Neural-network predictions for materials that may not exist (not calculations).

NiRhTaO6 [P42nm] was studied in ML-r²SCAN+U, where its shear modulus equals 90 GPa.